| Compound | Method | Remark | Work of separation [J/m²] |
|---|---|---|---|
| Pnma SrSc2O4 (001) covered by Fm-3m NaI (100) | ML-r2SCAN+rVV10 | this method failed a lab check | 0.57 |
| R-3m CuCrO2 (1-102) covered by Fd-3m Si (111) | ML-r2SCAN+rVV10 | this method failed a lab check | 1.88 |
| Cmcm Ta3N5 (023) covered by F-43m ZnS (110) | ML-r2SCAN+rVV10 | this method failed a lab check | 0.87 |
| Pnma YAlO3 (100) covered by R-3m CuGaO2 (01-12) | ML-r2SCAN+rVV10 | this method failed a lab check | 1.52 |
| F-43m GaAs (110) covered by F-43m ZnTe (110) | ML-r2SCAN+rVV10 | this method failed a lab check | 0.84 |
| Fm-3m Cu (100) covered by P6_3/mmc GaS (0001) | ML-r2SCAN+rVV10 | this method failed a lab check | 0.85 |
| Pnma NiSi(001) on P4/mmm K2PdCl4(111) | ML-r2SCAN+rVV10 | this method failed a lab check | 1.08 |
| I-42d CuInSe2 (110) covered by Pnma MgB4 (100) | ML-r2SCAN+rVV10 | this method failed a lab check | 0.97 |
| Pmn2_1 AgCd2GaS4 (110) covered by Fm-3m LiF (100) | ML-r2SCAN+rVV10 | this method failed a lab check | 0.23 |
| Pm-3m LaAlO3 (110) covered by R3m InSe (0001) | ML-r2SCAN+rVV10 | this method failed a lab check | 0.33 |
| C2/c BiO2(11-1) on R-3m Ba3V2O8(0001) | ML-r2SCAN+rVV10 | this method failed a lab check | 0.77 |
| Fm-3m CaTe (100) covered by Cmce LaOS (201) | ML-r2SCAN+rVV10 | this method failed a lab check | 0.75 |
| Fm-3m Cs2ZrCl6 (111) covered by Fd-3m Si (111) | ML-r2SCAN+rVV10 | this method failed a lab check | 0.36 |
| R-3m Nd2Te3 (0001) covered by Fm-3m SrTe (100) | ML-r2SCAN+rVV10 | this method failed a lab check | 0.29 |
| Pnma CaSnO3 (010) covered by P4_2/nmc HfO2 (100) | ML-r2SCAN+rVV10 | this method failed a lab check | 2.21 |
| P6_3/mmc InAlO3 (0001) covered by Pm-3m TbMg (110) | ML-r2SCAN+rVV10 | this method failed a lab check | 3.56 |